Properties predicted by machine learning (not simulated directly).

ML-DFT-r2SCAN predicts that the (2 0 1) face of Mg$_{3}$In$_{4}$Ga$_{3}$Sn$_{2}$ [Cmmm, #65] has a surface energy of 0.46 J/m². ML-DFT-r2SCAN predicts that the (11-20) face of Ag$_{3}$TaTe$_{3}$ [R-3, #148] has a surface energy of 0.23 J/m². ML-DFT-r2SCAN gives the (0001) surface of Y4AgAs2Si3 [R-3m] a surface energy of 0.93 J/m². ML-r2SCAN+rVV10 predicts that the (1 1 1) face of BaLuYSn$_{2}$Se [Amm2, #38] has a surface energy of 0.73 J/m². ML-DFT-r2SCAN gives the (10-17) face of KPaAs$_{2}$ [R-3m, #166] a surface energy of 0.54 J/m². ML-DFT-r2SCAN gives the (0001) face of Y$_{2}$MgAg$_{3}$ [P-3m1, #164] a surface energy of 1.10 J/m². ML-DFT-r2SCAN predicts that the (0 2 1) face of Sc$_{4}$Ta$_{2}$Al$_{3}$C$_{3}$ [C2/c, #15] has a surface energy of 1.87 J/m². ML-DFT-r2SCAN gives the (10-10) surface of Ba3AsP2 [P-62m] a surface energy of 0.67 J/m².